Estimated by a model fitted to DFT

We ran ML-predicted r2SCAN+rVV10 on a PbFCl-type LaSF(001)/tetragonal CuInSe2(101) stack and found that its W_sep is 0.36 J m-2.
When a tetragonal VNi3(112)/monoclinic HfO2(10-1) stack is calculated with ML-predicted r2SCAN+rVV10 (remark: this method failed a lab check: work of separation), the W_sep is 2.09 J m-2.
When R-3m Sb(0001) on Fm-3m Rb2TeCl6(111) is calculated with ML-predicted r2SCAN+rVV10 (remark: this method failed a lab check: work of separation), the W_sep is 0.24 J m-2.
When Pm-3m ErMg(100) on I4/mcm Cr5B3(001) is calculated with ML-predicted r2SCAN+rVV10, the W_sep is 4.27 J m-2.
When the Be(0001)/W-terminated W2B(001) (CuAl2 structure) interface is calculated with ML-predicted r2SCAN+rVV10 (remark: this method has passed no lab check, and failed one on pairs that react), the W_sep is 4.82 J m-2.
When an orthorhombic Ag2BaSnSe4(001)/tetragonal Na2HgO2(110) stack is calculated with ML-predicted r2SCAN+rVV10, the W_sep is 0.3 J m-2.
We ran ML-predicted r2SCAN+rVV10 on a cubic TiN(100)/tetragonal BaHfN2(001) stack (remark: this method failed a lab check: work of separation) and found that its W_sep is 1.13 J m-2.
When a trigonal La2O3(01-11)/trigonal Ac2O3(0001) stack is calculated with ML-predicted r2SCAN+rVV10, the W_sep is 1.43 J m-2.